Compound  Space group  Method  Spin polarization at the Fermi level [%]
Fe2B8Ir3Ru3  Pm  ML-r2SCAN  -10